Task: estimate the ML-r²SCAN result for La3IrAg (Cmcm).
Answer: plasmonic FOM (−Re ε/Im ε) at 633 nm 0.5

Task: estimate the ML-r²SCAN result for Ba₂GaGe₂K₂ (No. 166).
Answer: plasmonic FOM (−Re ε/Im ε) at 633 nm 0.0

Q: What does ML-r²SCAN give for CuIn₂Sc (No. 63)?
A: The plasmonic FOM (−Re ε/Im ε) at 633 nm is 0.1.

Q: What does ML-r²SCAN give for Bi₂Ga₄In₅ (No. 12)?
A: The plasmonic FOM (−Re ε/Im ε) at 633 nm is 0.9.

Q: What does ML-r²SCAN give for InLa₂Pt₄Sn (No. 164)?
A: The plasmonic FOM (−Re ε/Im ε) at 633 nm is 0.3.

Task: estimate the ML-r²SCAN result for Ca₃Hf₂Mg₉ (No. 71).
Answer: plasmonic FOM (−Re ε/Im ε) at 633 nm 0.8

Q: What does ML-r²SCAN give for CaIn₅Pd (No. 123)?
A: The plasmonic FOM (−Re ε/Im ε) at 633 nm is 0.9.

Q: What does ML-r2SCAN+rVV10 give for Pb4AsSe3 (P4/mmm)?
A: The plasmonic FOM (−Re ε/Im ε) at 633 nm is 0.0.

Q: What does ML-r²SCAN give for Ga₂HfPd₆ (No. 41)?
A: The plasmonic FOM (−Re ε/Im ε) at 633 nm is 0.0.

Task: estimate the ML-r²SCAN result for Au₄Ca₃In₄ (No. 71).
Answer: plasmonic FOM (−Re ε/Im ε) at 633 nm 0.4

Task: estimate the ML-r2SCAN+rVV10 result for SbSc₃Te₂ (No. 166).
Answer: plasmonic FOM (−Re ε/Im ε) at 633 nm 0.0

Q: What does ML-r²SCAN give for TiIrAuZn (P4mm)?
A: The plasmonic FOM (−Re ε/Im ε) at 633 nm is 0.1.

Task: estimate the ML-r²SCAN result for CaCu2Mg2 (Pmmn).
Answer: plasmonic FOM (−Re ε/Im ε) at 633 nm 2.2

Task: estimate the ML-r²SCAN result for Ag₅AlMg₅ (No. 167).
Answer: plasmonic FOM (−Re ε/Im ε) at 633 nm 0.8

Q: What does ML-r²SCAN give for NiRuY₂ (No. 225)?
A: The plasmonic FOM (−Re ε/Im ε) at 633 nm is 0.3.

Task: estimate the ML-r²SCAN result for Sr2Ca2In6Ga6Si (Imm2).
Answer: plasmonic FOM (−Re ε/Im ε) at 633 nm 0.2